These calculated values have been blurred a little, so none is exact.

Our approximate r2SCAN estimate of the trap level Et − Ev (-/0) for a vacant Si site in beta-trisilicon tetranitride (remark: v_Si can rearrange into a lower defect) is 0.9 eV.
What does approximate r2SCAN give for the binding energy Eb (energy cost of separating the pair) for Na_Zn⁻ + Na_Zn⁻ ⇌ (Na_Zn-Na_Zn)²⁻ of Na on the Zn site complexed with Na on the Zn site in wurtzite zinc monoxide (P6₃mc, no. 186) (remark: a level of Na_Zn may be missing)? about -0.66 eV.
As for the β-(AlₓGa₁₋ₓ)₂O₃ (x = 0.125)–β-AlInₓGa₁₋ₓO₃ (x = 0.25) heterointerface, coherently strained to (001)-oriented β-Ga₂O₃ (remark: this method failed a lab check: barrier for holes), the ΔEv (β-Al₀.₂₅Ga₁.₇₅O₃ relative to β-AlIn₀.₂₅Ga₀.₇₅O₃) with approximate dielectric-dependent hybrid+SOC comes out at -0.02 eV.
Turning to Zn in place of Ge or Si at the interface of Si on Si0.75Ge0.25(001) (1.66×10¹⁴ per cm²) (remark: the alloy is an ordered stand-in), the approximate r2SCAN ΔE_seg (Si₀.₇₅Ge₀.₂₅ bulk → interface) amounts to about -0.02 eV.
Based on approximate HSE06, the binding energy Eb (energy cost of separating the pair) for Hᵢ⁺ + Hᵢ⁺ ⇌ (Hᵢ-Hᵢ)²⁺ for H at an interstitial site complexed with H at an interstitial site in wurtzite beryllium monoxide is estimated at about -0.51 eV.
Approximate r2SCAN+rVV10 puts the W_sep for a Cu(001) coating on BaF₂(110) (remark: this method failed a lab check: a work of adhesion's change between two substrates) at 0.44 J m⁻².
Approximate r2SCAN puts the GB segregation energy E_seg per defect for the Mo Σ5(310) grain boundary co-doped with one C atom in each of voids 1 and 2 and one O atom in place of Mo at the compressed site at -1.2 eV.
When C on Si's site next to C on Si's site in 4H-SiC (P63mc) is treated with approximate r2SCAN, the binding energy Eb (energy cost of separating the pair) for C_Si⁰ + C_Si⁰ ⇌ (C_Si-C_Si)⁰ is -0.41 eV.
With the approximate r2SCAN (Ansatz, on VASP's structure, k points: 4) functional, the change in electron Schottky barrier height for B_Si at the a-Ti₀.₃₃Si₀.₆₇/Si contact (sample 3, plane 1, site 2, neighbours: 1 Ti, 4 Si) works out to about -0.07 eV.
Turning to H at an interstitial site in cubic yttrium sesquioxide, the approximate HSE06 trap level Et − Ev (-/+) amounts to 3.3 eV.
